Approximate values from a learned model for known or invented materials (not simulated directly):

BaPtGa6 in P4/mmm / ML-r²SCAN / DOS at EF: 0.296 per eV per atom
Zr4PdRh3 in I4/mmm, No. 139 / ML-r²SCAN / DOS at EF: 0.89 per eV per atom
Rb3U2Mn4TlSe12 in R3, No. 146 / ML-r²SCAN+rVV10 / DOS at EF: 0.292 per eV per atom
Ba2MgMn2Al15Pd6 in P21/c, No. 14 / ML-r²SCAN / DOS at EF: 0.349 per eV per atom